ML estimates for possibly hypothetical materials (not first-principles results)

Cu2Al2Te3Se (space group C2), Se vacancy by ML-HSE06 (remark: further charges may be stable) -> transition level above valence band (0/-1) 1.25 eV
ordered Ga₀.₂₅Al₀.₇₅N (space group Pm), point defect C_N by ML-r2SCAN with HSE06 band edges (remark: further charges may be stable) -> transition level above valence band (0/-1) 1.61 eV
Er₃S₆Y (space group P2₁/m) by ML-r²SCAN (remark: 4f levels left out) -> estimated band gap 1.30 eV
amorphous Sb24Ge21P8Te47 by ML-r2SCAN+rVV10 (remark: a learned potential made the glass) -> density 5.59 g/cm³
SrGe₀.₅Hf₀.₅O₃/SrSnO₃ heterostructure, coherently strained to (001)-oriented BaZr₀.₅Hf₀.₅O₃ by an ML model of a dielectric-dependent hybrid + SOC (remark: this method failed a lab check) -> electron barrier from the first layer into the second -2.77 eV
YMg2Al9 (space group R-3m) by ML-r²SCAN -> estimated band gap 0.00 eV
LaRhCuZn (space group P2/m), (010) surface by ML-r²SCAN -> work function 3.43 eV
Ca3LaSe4 (space group R-3m) by ML-HSE06 -> estimated band gap 0.00 eV